orthorhombic BaAg₂(011)/cubic BeTe(110) junction | ML-r²SCAN+rVV10 (remark: this method failed a lab check) | work of separation per unit area: 0.67 J m⁻²
In0.375Al0.625As/GaAs0.375P0.625 on InP(001) | ML-HSE06+SOC (remark: this method failed a lab check) | band offset CBM(GaAs₀.₃₇₅P₀.₆₂₅) − CBM(In₀.₃₇₅Al₀.₆₂₅As): -0.26 eV
Nb in Al at 550 K | ML-r²SCAN | grain boundary segregation free energy: -0.38 eV
Tl₃MnBi₃I₈ in R3̄m | ML-r²SCAN+U+rVV10 | ΔH_f: -0.57 eV atom⁻¹
LaTi on amorphous HfSiO4 | ML-r²SCAN (remark: a learned potential made the glass) | unrelaxed interfacial separation energy per unit area: 2.62 J m⁻²
Zn₃TeS₂ in Cc, lithium dopant on a zinc site | an ML model of the study of a defect (r²SCAN, against HSE06's band edges) (remark: further charges may be stable) | formation energy of the defect with the Fermi level at mid-gap, under growth conditions that favour it: 0.00 eV
TiRhBi in F-43m | ML-r²SCAN | high-frequency dielectric constant: 19.9
R32 Ni3Se2(10-11) on I23 Bi12SiO20(100) | ML-r²SCAN+rVV10 with HSE06 band edges (remark: this method failed a lab check) | electron injection barrier: 1.04 eV